orthorhombic SrZnAl2S5 (P2_12_12, #18) by ML-DFT-r2SCAN -> heat of formation -1.46 eV atom⁻¹